The numbers that follow are not calculations or measurements: all are machine-learned estimates of what the specified method would give. Some random noise has been added.

This section concerns the Ag(111)/rutile-type SnO2(100) boundary decorated with O at an areal density of 7.9 nm^-2 (remark: this method failed a lab check: a work of adhesion's change between two substrates), whose work of separation after relaxation in ML-estimated r2SCAN+rVV10 is 1.07 J/m².
The ML-estimated r2SCAN prediction for the relaxed separation work (lower of the values for leaving the impurity on the film or on the substrate) of the Tl(0001)-on-lithium niobate-type LiTaO3(10-10) interface carrying F at 1.67 monolayer coverage (remark: not checked against measurements) is about 0.7 J/m².
Turning to an overlayer of Ni(111) on corundum-type Al2O3(11-20) with B at 8.4 atoms per nm² at the buried interface (remark: not checked against measurements), the ML-estimated r2SCAN relaxed work of separation amounts to about 1.64 J/m2.
ML-estimated r2SCAN relaxed work of adhesion for a film of Cu(111) on Hf-ended aluminium diboride-type HfB2(0001) with Mn at a dose of 1.0e15 cm^-2 at the interface (remark: not checked against measurements): 3.5 J/m2.
ML-estimated r2SCAN+rVV10 predicts the work of separation (relaxed separated slabs minus the joined interface, per unit area, with the impurity on its preferred side) for Nb(110) deposited over 4.6 atoms/nm² of H on rock salt-type NaCl(110) (remark: this method failed a lab check: a work of adhesion's change between two substrates) to be 0.8 J/m2.
For reference, the ML-estimated r2SCAN separation energy per unit area (after relaxation, impurity kept on the side that minimizes the energy) for Ir(111) on Pt-ended delafossite-type PtCoO2(0001) with Al at a coverage of 0.14 ML trapped beneath the film (remark: not checked against measurements) is 4.0 J/m2.
With the ML-estimated r2SCAN functional, the interfacial work of separation (both surfaces relaxed, impurity retained by the one that binds it more strongly) for M′-fergusonite-type YTaO4(010) coated with Ir(111), with 0.46 ML of Al at the boundary (remark: not checked against measurements) works out to 0.82 J/m².
